Surrogate-model predictions

When a nearest-neighbor pair of a W atom occupying a Hf site and As at an O site in baddeleyite-type HfO2 is calculated with ML-HSE06, the energy gain upon As_O(+1) + W_Hf(+2) → As_O–W_Hf(+3) is 0.34 eV.

When the interstitial He atom in charge state +2 in SiC (space group F-43m) (3C) is calculated with surrogate HSE06, the rate-limiting migration barrier is 2.13 eV.

When mobile interstitial Hf in charge state +2 in silicon is calculated with surrogate HSE06, the energy barrier for diffusion (excluding formation) is 2 eV.